Values estimated by a neural network for known or invented materials (not simulated directly):

copper iron selenide Cu<sub>3</sub>FeSe<sub>8</sub> [No. 148]; ML-r²SCAN; ħω_p (max) 3.1 eV